Compound; Space group; Case; Functional; Remark; Result
Ba2GaTe5Y; Cmc21; substitutional Sm on the Ba site, in the growth that favours it most; ML-r2SCAN+rVV10 with HSE06 band edges; further charges may be stable; formation energy with the Fermi level at midgap 0.16 eV
PbPd2Pm; Fm-3m; Pm interstitial migration, path: the easiest; ML-r2SCAN on a learned potential's paths; -; migration barrier 0.50 eV
stack with a mixed oxide of actinium (50%) and scandium (50%) between amorphous SiO2 and amorphous HfO2 at a coverage of 10.9×10¹⁴ cations/cm²; -; -; ML-r2SCAN meta-GGA; "a learned potential made the glass; this method failed a lab check; the HfO2 is largely crystalline"; V_th shift -0.413 V
amorphous Ca0.5P0.5O1.5N0.17 on 4H-SiC; -; -; ML-r2SCAN with hybrid band edges; "a learned potential made the glass; this method failed a lab check"; electron barrier height 2.39 eV
Ti2Si2O7; C2/m; at 300 K; ML-r2SCAN meta-GGA; -; lattice thermal conductivity κ_pure of isotopically pure material 10.5 W/(m·K)
(1 1 0)-oriented Cd4Mg11Se16Sn surface; I-42m; -; ML-r2SCAN meta-GGA; -; surface energy σ 0.42 J/m²
GaSn2Ge; I-42d; neutral Ga vacancy, Ga-rich; ML-r2SCAN meta-GGA; -; formation energy 1.34 eV
K3V5O14; P31m; -; ML-G0W0 with spin-orbit coupling; -; predicted E_g 3.82 eV
interface of AgNbO3 with LaY0.75Ga0.25O3 on AgNbO3(001); -; -; an ML model of a dielectric-dependent hybrid + SOC; this method failed a lab check; valence band lineup (AgNbO3 measured from LaGa0.25Y0.75O3) 0.83 eV
GaGeLiO6Ti; Cm; -; ML-r2SCAN meta-GGA; -; predicted E_g 3.09 eV
F6In2Si; Fm-3m; -; ML-r2SCAN meta-GGA; -; effective mass of holes 3.22 m₀
amorphous Si71Mg29 oxynitride with 90% N; -; -; ML-r2SCAN+rVV10; a learned potential made the glass; density 2.97 g/cm3
(1 0 0)-oriented melilite-type Be2GeLa2O7 surface; -; from the bulk band edges; ML-r2SCAN meta-GGA; -; valence band maximum below the vacuum level 5.72 eV
PSb3Sn2Zn2; C2; Sb vacancy diffusion, ion charge: 2, path: the easiest; ML-HSE06 on a learned potential's paths; -; migration barrier 1.08 eV
interface of CaSnO3 with LaIn0.25Ga0.75O3 on BaTi0.5Ge0.5O3(001); -; -; an ML model of a dielectric-dependent hybrid + SOC; this method failed a lab check; conduction band lineup (LaGa0.75In0.25O3 measured from CaSnO3) 1.22 eV
amorphous Ta0.7Ge0.3O2.35 on GaN; -; -; ML-r2SCAN with hybrid band edges; "a learned potential made the glass; this method failed a lab check"; electron barrier height 1.46 eV
cubic F6GeK2; -; -; ML-r2SCAN meta-GGA; -; bulk modulus B 23.6 GPa
NbO4Y; I41/amd; -; ML-r2SCAN meta-GGA; -; average electron effective mass 1.01 m₀
amorphous SiO2/HfO2 interface modified by an oxide layer of 75 at.% B and 25 at.% Sn on a cation basis; -; -; ML-r2SCAN meta-GGA; "a learned potential made the glass; this method failed a lab check; the HfO2 is largely crystalline"; V_th shift -0.125 V
LiOsO3; P4132; (210) surface; ML-r2SCAN meta-GGA; -; valence band maximum below the vacuum level 5.13 eV
EuGa2S2Se2; Cccm; -; ML-r2SCAN and r2SCAN+rVV10; -; static dielectric constant ε_0 10.0
C6H9NO7S; P-1; -; ML-r2SCAN+rVV10; -; effective mass of holes 12.2 m₀
amorphous Zr89O11 oxynitride with 32% N; -; -; ML-r2SCAN+rVV10; a learned potential made the glass; formation energy E_f -3.02 eV atom⁻¹
AcO4RbSi; P21/m; -; ML-r2SCAN meta-GGA; without LO-TO splitting; highest-frequency Γ mode without LO–TO splitting 959 cm-1